Estimated by a model fitted to DFT

- hexagonal LaCu2(10-10) on a tetragonal Ta2B(101) substrate: surrogate r2SCAN+rVV10 work of separation (WoS) 4.04 J/m^2
- LaGaO3(120)/TiN(001) interface: surrogate r2SCAN+rVV10 (remark: this method failed a lab check: a work of adhesion's change between two substrates) interfacial cleavage energy 1.18 J/m^2